Properties predicted by machine learning for materials that may not exist (not simulated directly)

According to ML-DFT-r2SCAN, Pt in Al at 750 K has a free energy of segregation to grain boundaries of -0.56 eV.